ML estimates.

Ta4GeN2As (P-6m2) was studied in ML-r2SCAN, where its states at Fermi level with spin-orbit coupling equals 0.351 per eV per atom.

Within ML-r2SCAN, LaPd5Si3 (Cmcm) is found to have a states at Fermi level with spin-orbit coupling of 0.378 per eV per atom.

Within ML-r2SCAN, Sr4PdLa (P2_1) is found to have a states at Fermi level with spin-orbit coupling of 0.81 per eV per atom.

YMgBi4Al2 (R-3m) was studied in ML-r2SCAN, where its states at Fermi level with spin-orbit coupling equals 0.341 per eV per atom.